Machine-learning estimates, not calculations

According to estimated r²SCAN+rVV10, F-43m NbRuSb(100) on F-43m CuI(100) has a work of separation of 1.2 J/m². According to estimated r²SCAN+rVV10, Pm-3m HoHg(111) on P63/mmc MoSe2(0001) (remark: this method failed a lab check: work of separation) has a work of separation of 1.32 J/m². At the estimated r²SCAN+rVV10 level, Pnma MoGe2(001) on Imma BaAg2(011) shows a work of separation of 1.66 J/m². According to estimated r²SCAN+rVV10, YSi2 (11-20) (P6/mmm) on a Ni3Ge (110) (Pm-3m) substrate has a work of separation of 3.69 J/m². According to estimated r²SCAN+rVV10, TaNi2 (112) (I4/mmm) on a ZrNi3 (0001) (P63/mmc) substrate has a work of separation of 4.21 J/m². According to estimated r²SCAN+rVV10, P-3m1 TiSe2(0001) on R-3m Ba2NF(0001) (remark: this method failed a lab check: work of separation) has a work of separation of 0.55 J/m². At the estimated r²SCAN+rVV10 level, Cu3TaTe4 (100) (P-43m) on a Ba2ZnN2 (001) (I4/mmm) substrate shows a work of separation of 1.1 J/m². According to estimated r²SCAN+rVV10, MoP (10-10) (P-6m2) on a CuScO2 (10-10) (P63/mmc) substrate (remark: this method failed a lab check: work of separation) has a work of separation of 0.75 J/m². According to estimated r²SCAN+rVV10, Ti2GaN (0001) (P63/mmc) on a VIr3 (110) (Pm-3m) substrate has a work of separation of 6.19 J/m². At the estimated r²SCAN+rVV10 level, Na3OCl (110) (Pm-3m) on a Bi2GeTe4 (0001) (R-3m) substrate shows a work of separation of 0.36 J/m². According to estimated r²SCAN+rVV10, Cu (100) (Fm-3m) on a Co (111) (Fm-3m) substrate has a work of separation of 3.51 J/m². According to estimated r²SCAN+rVV10, LaMg3 (100) (Fm-3m) on a LuMg (100) (Pm-3m) substrate has a work of separation of 2.4 J/m². According to estimated r²SCAN+rVV10, Y (0001) bonded to InTaO4 (010) (wolframite structure) (remark: this method failed a lab check: a work of adhesion's change between two substrates) has a work of separation of 3.29 J/m². According to estimated r²SCAN+rVV10, YPt3 (111) (Pm-3m) on a Pt2B (10-10) (P63/mmc) substrate has a work of separation of 3.67 J/m². According to estimated r²SCAN+rVV10, IrGe4 (0001) (P3121) on a RbErO2 (0001) (R-3m) substrate (remark: this method failed a lab check: work of separation) has a work of separation of 0.46 J/m². According to estimated r²SCAN+rVV10, CuAu(101) on VC(001) (rock salt structure) (remark: this method has passed no lab check, and failed one on pairs that react) has a work of separation of 1.95 J/m². According to estimated r²SCAN+rVV10, BaPd (010) (Cmcm) on a Nb5Te4 (110) (I4/m) substrate has a work of separation of 0.81 J/m². At the estimated r²SCAN+rVV10 level, Hf3Al3C5 (0001) (P63/mmc) on a NbN (10-10) (P-6m2) substrate shows a work of separation of 3.46 J/m². At the estimated r²SCAN+rVV10 level, Li (110) (Im-3m) on a V3Si (100) (Pm-3n) substrate shows a work of separation of 2.07 J/m². At the estimated r²SCAN+rVV10 level, C2/m TaSb2(10-1) on P-3m1 MgBe2N2(10-11) (remark: this method failed a lab check: work of separation) shows a work of separation of 0.52 J/m². At the estimated r²SCAN+rVV10 level, Pd2B (010) (Pnnm) on a MgF2 (100) (P42/mnm) substrate (remark: this method failed a lab check: work of separation) shows a work of separation of 0.7 J/m². According to estimated r²SCAN+rVV10, Cd (10-11) (P63/mmc) on a MgGeN2 (010) (Pna21) substrate (remark: this method failed a lab check: work of separation) has a work of separation of 1.09 J/m². According to estimated r²SCAN+rVV10, Au (110) (Fm-3m) on a Co2B (211) (I4/mcm) substrate has a work of separation of 3 J/m². According to estimated r²SCAN+rVV10, GaF3 (0001) (R-3c) on a KLaTe2 (0001) (R-3m) substrate has a work of separation of 0.71 J/m².